Estimates from a network trained on simulations for possibly hypothetical materials (not first-principles results).

In2Ba3N4 (space group C2/m, no. 12) / ML-r2SCAN+rVV10 / fraction of incident sunlight absorbed by an opaque specimen: 73.7 %
Cu12GaSi3 (space group P4/mmm) / ML-DFT (r2SCAN) / fraction of incident sunlight absorbed by an opaque specimen: 22.9 %
PtSr2As2 (space group C2/m, no. 12) / ML-r2SCAN+rVV10 / fraction of incident sunlight absorbed by an opaque specimen: 61.1 %
Pt6Ga17Mn8 (space group C2/m, no. 12) / ML-DFT (r2SCAN) / fraction of incident sunlight absorbed by an opaque specimen: 40.9 %
Sc8Sb3Se5 (space group I-43m) / ML-DFT (r2SCAN) / fraction of incident sunlight absorbed by an opaque specimen: 58.4 %
InAg2MgLa (space group I-4m2, no. 119) / ML-DFT (r2SCAN) / fraction of incident sunlight absorbed by an opaque specimen: 34.8 %
GaIrMg2 (space group R-3m, no. 166) / ML-DFT (r2SCAN) / fraction of incident sunlight absorbed by an opaque specimen: 41.4 %
ZnPd4Ca2Ge3 (space group P-4m2, no. 115) / ML-DFT (r2SCAN) / fraction of incident sunlight absorbed by an opaque specimen: 31.0 %
Sc6SrTe5 (space group C2/m) / ML-r2SCAN+rVV10 / fraction of incident sunlight absorbed by an opaque specimen: 55.5 %
RhRu3Pd2Sc6 (space group Pnma, no. 62) / ML-DFT (r2SCAN) / fraction of incident sunlight absorbed by an opaque specimen: 41.4 %
Rh3Zr2As4 (space group Cmce, no. 64) / ML-DFT (r2SCAN) / fraction of incident sunlight absorbed by an opaque specimen: 45.2 %
Ti2In3CuLa3 (space group P-62m, no. 189) / ML-DFT (r2SCAN) / fraction of incident sunlight absorbed by an opaque specimen: 41.2 %